KAg3Cl6 (Cmmm, no. 65) by ML-r2SCAN+rVV10 => estimated bandgap 0.00 eV
GaNbO3 (Pm, no. 6) by ML-r2SCAN+rVV10 => estimated bandgap 0.25 eV
Ta5Cr9Fe15Ni6Rh29 (P-6, no. 174) by ML-PBEsol => estimated bandgap 0.00 eV
MgCoN2 (C2/c, no. 15) by ML-r2SCAN => estimated bandgap 0.00 eV